Rough figures, taken from calculations and perturbed at random.

Applied to the Zr–Ca complex (Zr_Al–Ca_Al) in α-Al₂O₃ (#167), approximate PBE0 gives the (−1/−2) charge transition level above the VBM as 8.50 eV.
Using approximate HSE06, we find that the complex binding energy (neutral defects, positive if bound) for O on C's site next to P on Si's site in 4H-SiC (P63mc) is about 1.36 eV.
Property: complex binding energy (neutral defects, positive if bound); system: the vacancy–In complex (V_Zn–In_Zn) in ZnSe; approximate HSE06 value: 2.1 eV.
Based on approximate r²SCAN, the work of separation W_sep without relaxation for an AlCu/a-ZrO₂ gate stack (remark: a learned potential made the glass) is estimated at about 1.52 J m-2.
The approximate r²SCAN value of the (0/−2) charge transition level above the VBM for the H–Ga complex (Hᵢ–Ga_Mg) in MgO is about 5.38 eV.
For the F–F complex (F_O–F_O) in ordered Hf₀.₅Zr₀.₅O₂ (#7, an ordered alloy), approximate r²SCAN gives the (+2/−2) charge transition level above the VBM as 4.40 eV.
The approximate HSE06+SOC data give the conduction band discontinuity ΔEc (positive if higher in In₀.₁₂₅Al₀.₆₈₇₅Ga₀.₁₈₇₅N) for the interface of GaN with In₀.₁₂₅Al₀.₆₈₇₅Ga₀.₁₈₇₅N grown on ZnO(101̄0) as about 0.34 eV.
The predicted complex binding energy (C_Al[+2] + Mg_Al[+1] ⇌ (C_Al-Mg_Al)[+3], positive if bound) for the Mg–C complex (Mg_Al–C_Al) in alpha-Al₂O₃ (#167), using approximate HSE06, is 1.20 eV.
Using approximate HSE06, we find that the complex binding energy (N_O[−1] + Zr_Al[+1] ⇌ (N_O-Zr_Al)[0], positive if bound) for N on O's site next to Zr on Al's site in α-Al2O3 (R-3c) is 1.3 eV.
For the Ta–S complex (Ta_Hf–S_O) in baddeleyite-type HfO₂ (remark: S_O–Ta_Hf(+5) may not be converged; the host may rearrange around S_O–Ta_Hf(+5); a level of S_O–Ta_Hf may be missing), we find the approximate HSE06 (+5/+3) charge transition level above the VBM to be about 1.24 eV.
Q: What is the approximate r²SCAN minimum energy found with respect to the nearest pair for charge -3 and defect–defect distance 4.56 Å for Ca on Zr's site next to La on Zr's site in monoclinic ZrO2 (P21/c)? A: -0.14 eV.
The approximate r2SCAN (Ansatz, relaxing) segregation energy per defect for Mo Σ7(123) GB + S_i (site 1) + C_i (site 3) + S_Mo (tight site) is about -1.71 eV.
The short answer is that the approximate HSE06+SOC valence band discontinuity ΔEv (positive if higher in Ge) for the interface of Ge with Si₀.₆₂₅Ge₀.₃₇₅ grown on Si(001) is about 0.60 eV.
Note that the approximate r²SCAN interfacial segregation energy relative to bulk In₀.₂₅Ga₀.₇₅N for Se in place of N at the interface of In0.25Ga0.75N on GaN(0001) (2.85×10¹⁴ per cm²) is about -0.17 eV.
Next is 1L-PtTeS/1L-WTeS, where approximate r2SCAN+rVV10 with HSE06 band edges puts the conduction band discontinuity ΔEc (positive if higher in PtTeS) at -0.6 eV.
Note on Zn in place of Ga or In at the interface of In0.25Ga0.75N on GaN(0001) (2.85×10¹⁴ per cm²): change in the band offsets of In₀.₂₅Ga₀.₇₅N relative to GaN with approximate r²SCAN is 0.04 eV.
The table lists the approximate r²SCAN complex binding energy (Hf_Al[+1] + V_N[−1] ⇌ (Hf_Al-V_N)[0], positive if bound) for Hf on Al's site next to a vacancy of N in wurtzite AlN (P63mc) as 2.74 eV.
